Output of a DFT surrogate (not calculations)

We ran ML-r2SCAN+rVV10 on Ba$_6$PN$_2$F$_3$ (R32, #155) and found that its ΔH$_f$ is -2.09 eV per atom.
We ran ML-r2SCAN+rVV10 with HSE06 band edges on Pca21 HfO2(100) on Fm-3m PbS(100) and found that its VBO (HfO$_2$ relative to PbS) is -3.36 eV.
When In$_{0.5}$Ga$_{0.5}$As$_{0.5}$P$_{0.5}$/GaAs$_{1-x}$P$_x$ (x = 0.0625), coherently strained to (110)-oriented GaAs$_{0.625}$P$_{0.375}$ is calculated with ML-HSE06 + spin-orbit coupling (remark: this method failed a lab check), the VBO (In$_{0.5}$Ga$_{0.5}$As$_{0.5}$P$_{0.5}$ relative to GaAs$_{0.9375}$P$_{0.0625}$) is -0.04 eV.
We ran ML-r²SCAN on a dilute Ta solute in Co (P63/mmc) and found that its solution energy relative to the elemental solute is -0.21 eV.
When glassy Se$_{64}$Ge$_{23}$As$_{13}$ is calculated with ML-r2SCAN with HSE06's shift (remark: a learned potential made the glass; this method failed a lab check), the estimated Tauc gap is 1.66 eV.
We ran ML-r²SCAN on CaScSb (I4/mmm) and found that its ΔH$_f$ is -0.98 eV per atom.
When the (001) surface of BaHf6ZnFe2Ir2 (P2/m) is calculated with ML-r²SCAN, the electron work function is 1.93 eV.
When Be$_\text{i}$ diffusion in Be$_2$ZnS$_3$ (Fdd2, #43) (ion charge: 2, path: the easiest) is calculated with ML-HSE06 on a learned potential's paths, the diffusion barrier is 0.73 eV.